compound	symmetry	method	remark	result
amorphous 40TiO2·38SiO2·22GeO2	-	ML-r2SCAN+rVV10	a learned potential made the glass	elastic modulus (E) 65 GPa
a-Sb44P8Te48	-	ML-r2SCAN with HSE06's shift	a learned potential made the glass; this method failed a lab check	predicted Tauc gap energy ET 0.5 eV
ScInBr2Cl4	P1, #1	ML-r2SCAN+rVV10	-	hole mass 2.9 m0
Sn2O3	P6122	ML-r2SCAN+rVV10	-	enthalpy of formation -1.7 eV per atom
BaRaNb2Sb2O12	P4/mmm, #123	ML-DFT-r2SCAN	-	predicted band-gap energy 2.3 eV
SrLa4Y2GeBi (100)	C2/m, #12	ML-DFT-r2SCAN	-	workfunction 2.7 eV
NaRaAlWO6	F-43m	ML-DFT-r2SCAN	-	predicted band-gap energy 3.0 eV
cubic AuZn (100)/cubic cadmium oxide (100) Schottky contact	-	ML-r2SCAN+rVV10 with HSE06 band edges	this method failed a lab check	ΦBn -1.0 eV